Surrogate-model predictions

{"compound": "wurtzite AlN", "system": "Sc substituting for Al next to substitutional Y on the Al sublattice", "method": "ML-predicted HSE06", "binding energy (attraction positive) for Sc_Al(0) + Y_Al(+1) → Sc_Al–Y_Al(+1) [eV]": 0}
{"compound": "h-BN", "space_group": "P63/mmc", "system": "Zr in place of one B atom paired with a missing N atom", "method": "estimated HSE06", "binding energy in the neutral charge state [eV]": 4.83}
{"compound": "quartz-type GeO2", "system": "N interstitial beside Sr substituting for Ge", "method": "estimated HSE06", "binding energy (positive if they attract) (between neutral defects) [eV]": 3.36}
{"compound": "β-Si3N4", "system": "vacancy on the Si sublattice adjacent to the Cr interstitial", "method": "ML-estimated HSE06", "neutral binding energy [eV]": 7.86}
{"compound": "hexagonal La2O3", "system": "nearest-neighbor pair of a Cl interstitial and substitutional Zn on the La sublattice", "method": "ML-predicted HSE06", "binding energy (positive if they attract) (Zn_La(-3) + Cl_i(-1) → Zn_La–Cl_i(-4)) [eV]": 0.4}
{"compound": "4H-SiC", "space_group": "P63mc", "system": "Ge on C's site next to interstitial Li", "method": "ML-estimated HSE06", "complex binding energy with E_F at the valence band's top [eV]": 0.06}
{"compound": "diamond cubic Si", "space_group": "Fd-3m", "system": "complex of Sb on the Si site and Zn replacing a Si atom", "method": "ML-HSE06", "energy released by the reaction Sb_Si(+1) + Zn_Si(-2) → Sb_Si–Zn_Si(-1) [eV]": 1.2}
{"compound": "zinc-blende GaAs", "system": "single P atom replacing Ga in the first coordination shell of substitutional C on the As site", "method": "estimated HSE06", "charge-conserving binding energy for C_As(-1) + P_Ga(+1) → C_As–P_Ga(0) [eV]": 0.46}
{"compound": "wurtzite ZnO", "system": "gallium replacing a zinc atom paired with an extra, interstitial fluorine atom", "method": "estimated HSE06", "binding energy associated with Ga_Zn(+1) + F_i(-1) → Ga_Zn–F_i(0) [eV]": 0.64}
{"compound": "fluorite CeO2", "system": "nearest-neighbour pair of one C atom in place of a host Ce atom and one Ge atom in place of a host Ce atom", "method": "estimated HSE06", "binding energy for C_Ce(-2) + Ge_Ce(0) → C_Ce–Ge_Ce(-2) [eV]": 0.84}
{"compound": "monoclinic ZrO2", "space_group": "P21/c", "system": "nearest-neighbor pair of a Be atom at an interstitial site and a F atom occupying an O site", "method": "ML-estimated HSE06", "E_B (neutral) [eV]": 0.33}
{"compound": "α-Al2O3", "system": "Mg_Al substitutional defect directly beside a single Se atom replacing O", "method": "ML-HSE06", "binding energy associated with Mg_Al(0) + Se_O(+2) → Mg_Al–Se_O(+2) [eV]": 1.8}
{"compound": "orthorhombic Si2N2O", "system": "cadmium on the silicon site paired with lutetium in place of one silicon atom", "method": "estimated HSE06", "binding energy (positive if they attract) (Cd_Si(-2) + Lu_Si(-1) → Cd_Si–Lu_Si(-3)) [eV]": -1.25}
{"compound": "monoclinic HfO2", "space_group": "P21/c", "system": "nearest-neighbor pair of a K interstitial and Ca on the Hf site", "method": "ML-predicted HSE06", "binding energy for all-neutral constituents [eV]": 4.6}
{"compound": "hexagonal GaN", "system": "nearest-neighbor pair of interstitial N and substitutional Li on the Ga sublattice", "method": "ML-HSE06", "binding energy evaluated at mid-gap [eV]": 2.26}
{"compound": "anatase TiO2", "system": "nearest-neighbor pair of an Y_Ti substitution and In on the Ti site", "method": "surrogate HSE06", "binding energy (positive if they attract) (In_Ti(0) + Y_Ti(+1) → In_Ti–Y_Ti(+1)) [eV]": 0.35}
{"compound": "cubic Sc2O3", "system": "C_Sc substitutional defect adjacent to the C_Sc substitutional defect", "method": "ML-predicted HSE06", "binding energy (positive if they attract) (C_Sc(-3) + C_Sc(-3) → C_Sc–C_Sc(-6)) [eV]": 1.58}
{"compound": "bixbyite Y2O3", "system": "Ba on Y's site next to interstitial C", "method": "ML-estimated HSE06", "binding energy of the 0 complex [eV]": 0.63}
{"compound": "diamond", "system": "B substituting for C immediately neighbouring Ba substituting for C", "method": "estimated HSE06", "binding energy (positive if they attract) (between neutral defects) [eV]": 3.57}
{"compound": "Cu2O", "space_group": "Pn-3m", "system": "nearest-neighbour pair of a single La atom replacing Cu and a single Y atom replacing Cu", "method": "estimated HSE06", "complex binding energy for total charge +3 [eV]": -0.6}
{"compound": "HfSiO4", "space_group": "I41/amd", "system": "Lu on Hf's site next to Sn on Si's site", "method": "ML-estimated HSE06", "pair binding energy (Lu_Hf(0) + Sn_Si(0) → Lu_Hf–Sn_Si(0)) [eV]": 0.24}
{"compound": "2H-MoS2", "system": "In on Mo's site next to interstitial H", "method": "estimated HSE06", "binding energy (positive if they attract) (between neutral defects) [eV]": 1.66}
{"compound": "litharge-type SnO", "system": "Br_O-N_i pair", "method": "surrogate HSE06", "charge-conserving binding energy for Br_O(+1) + N_i(+1) → Br_O–N_i(+2) [eV]": -0.34}
{"compound": "Hf0.5Zr0.5O2 in hafnia's polar orthorhombic form, with Hf and Zr in alternate (001) planes", "system": "F atom at an interstitial site beside Sb in place of one Hf atom", "method": "surrogate HSE06", "binding energy, neutral complex from neutral partners [eV]": 3.29}
{"compound": "CuAu-type InGaAs2", "system": "Cl at an interstitial site and Te on the As sublattice on neighbouring sites, an ordered alloy", "method": "ML-estimated HSE06", "binding energy (positive if they attract) (Fermi level at mid-gap) [eV]": 0.26}
{"compound": "quartz (SiO2)", "space_group": "P3221", "system": "nearest-neighbour pair of the As_O substitutional defect and the Hf-on-Si substitution", "method": "ML-HSE06", "neutral binding energy [eV]": 0.4}
{"compound": "germanium", "system": "W on Ge's site next to interstitial H", "method": "ML-predicted HSE06", "pair binding energy at total charge +1 [eV]": 1.58}
{"compound": "beta-Ga2O3", "space_group": "C2/m", "system": "Be on Ga's site next to Na on Ga's site", "method": "surrogate HSE06", "binding energy (positive if they attract) (Be_Ga(0) + Na_Ga(-1) → Be_Ga–Na_Ga(-1)) [eV]": 1.04}
{"compound": "InGaZnO4", "space_group": "P2/m", "system": "N on O's site next to Ti on Ga's site, an ordered alloy", "method": "surrogate HSE06", "binding energy for N_O(+4) + Ti_Ga(+1) → N_O–Ti_Ga(+5) [eV]": -1.8}
{"compound": "MgO", "space_group": "Fm-3m", "system": "complex of gallium substituting for oxygen and an In_Mg substitution", "method": "ML-estimated HSE06", "binding energy for Ga_O(+5) + In_Mg(+1) → Ga_O–In_Mg(+6) [eV]": -1.91}
{"compound": "rhombohedral LaAlO3", "system": "interstitial Na beside a F atom occupying an O site", "method": "ML-predicted HSE06", "binding energy of the pair in charge state 0 [eV]": -0.04}